Estimates from a network trained on simulations for materials that may not exist (not simulated directly).

The (201) face of Pt5Ni in Cmmm was studied in ML-r2SCAN+rVV10, where its work function equals 5.5 eV. Within ML-r2SCAN meta-GGA, the (001) face of HfSc2N3 in P4/nmm is found to have a work function of 1.8 eV. Within ML-r2SCAN meta-GGA, the (103) face of Au2AgMg in I4/mmm is found to have a work function of 4.3 eV. The (001) face of Ni2BaP2 in I4/mmm was studied in ML-r2SCAN meta-GGA, where its work function equals 1.4 eV. Within ML-r2SCAN+rVV10, the (100) surface of Sr4Cu3SiSn3Bi in Pmmn is found to have a work function of 3.5 eV. Within ML-r2SCAN meta-GGA, the (10-11) face of Pb2Cd2YCa in P3m1 is found to have a work function of 3.5 eV. The (001) face of Au5Pd4Sc in P-1 was studied in ML-r2SCAN meta-GGA, where its work function equals 5.0 eV. The (10-11) surface of Hf4Zr2O3 in R3 was studied in ML-DFT (PBEsol), where its work function equals 3.3 eV.